a-Ni₄₆B₅₄ was studied in ML-r²SCAN (remark: a learned potential made the glass), where its ΔE_form equals -0.08 eV/atom.
Within ML-r2SCAN with HSE06's shift, a-As₂₄Sb₂₅Te₅₁ (remark: a learned potential made the glass; this method failed a lab check) is found to have a predicted optical band gap Eg from the Tauc plot of 0.63 eV.
Within ML-r2SCAN with HSE06 band edges, Si on B's site in BOF in P21/c (in the growth that favours it most) (remark: further charges may be stable) is found to have a formation energy for EF in the middle of the band gap of 1.70 eV.
Within ML-r²SCAN, potassium bromide in P-42₁m is found to have a ΔHf of -1.95 eV/atom.
The dilute limit of Si doping in zirconium in P6₃/mmc was studied in ML-r²SCAN, where its E_sol relative to the pure solute element equals -0.98 eV.
Within ML-r2SCAN+rVV10, amorphous Ta81C11Si8 oxide (remark: a learned potential made the glass) is found to have a ΔE_form of -2.94 eV/atom.
Within ML-r²SCAN, the Ni-Zn-Sc compound NiZnSc₂ in Fm-3m is found to have a predicted E_gap of 0.00 eV.
Ni on Al's site in BaCa2AlO4F in I4/mcm (in the growth that favours it most) was studied in ML-r2SCAN with HSE06 band edges (remark: further charges may be stable), where its formation energy for EF in the middle of the band gap equals -0.25 eV.
Within ML-r2SCAN+rVV10, a-B (3.044 g/cc) (remark: a learned potential made the glass) is found to have a Young's modulus E of 527 GPa.
The (001) surface plane of radium zirconium oxide RaZrO₃ in I4/mmm was studied in ML-r²SCAN, where its surface energy σ equals 1.00 J/m².
Er₆Cd₂GePtI₁₆ in Fdd2 was studied in ML-r2SCAN+rVV10, where its ΔHf equals -1.30 eV/atom.
Within ML-HSE06 with spin–orbit coupling, the junction between ZnTe and In₀.₃₇₅Al₀.₆₂₅As₀.₅₆₂₅Sb₀.₄₃₇₅, strained to ZnTe (001) (remark: this method failed a lab check) is found to have a conduction band offset ΔEc (positive if lower in ZnTe) of -0.56 eV.
Within ML-DD-r2SCANH with spin-orbit coupling, the aluminum tantalum molybdenum oxide AlTaMoO₆ in Cmmm is found to have a predicted E_gap of 1.80 eV.
Ta₂Nb₃Sn₅N₅O₁₅ in C2/m was studied in ML-DD-RSH-CAM with spin-orbit coupling, where its predicted E_gap equals 3.04 eV.
Li₂GdIO₆(11-20) in R-3 (from the bulk band edges) was studied in ML-r²SCAN, where its ionisation energy equals 7.31 eV.
Within ML-r²SCAN, La7Y2Ga19Ag4 in R-3m is found to have a shear modulus μ of 45.2 GPa.
Within ML-r2SCAN+rVV10, monolayer BiOCl on Cd(0001) is found to have a Wad (unrelaxed) of 0.31 J/m².
amorphous 56.2SiO₂·35.7MgO·8.1Al₂O₃ was studied in an ML model of a learned potential, where its mass per unit volume equals 2.53 g/cc.
a film of Cu on AlGaN₂(000-1) was studied in ML-r2SCAN with HSE06 band edges (remark: this method failed a lab check), where its n-SBH equals 2.81 eV.
Within ML-r²SCAN, the (001) surface of BaTiSn2O7 in P-1 is found to have a surface energy σ of 0.91 J/m².
Within ML-r²SCAN, crystalline NbRe on top of a-HfSiO₄ (remark: a learned potential made the glass) is found to have a W_sep (unrelaxed) of 2.24 J/m².
N(C) in scandium carbide Sc₄C₃ in R-3m was studied in ML-HSE (remark: further charges may be stable), where its (+1/0) donor level above the valence band equals 0.98 eV.
the strontium palladium hafnium oxide Sr₂PdHf₂O₈ in C2/m was studied in ML-r²SCAN, where its static dielectric constant κ equals 12.8.
Within ML-r2SCAN+rVV10, the (101) surface plane of barium rhodium bismuth antimonide BaRhBiSb in Cmcm is found to have a surface energy σ of 0.78 J/m².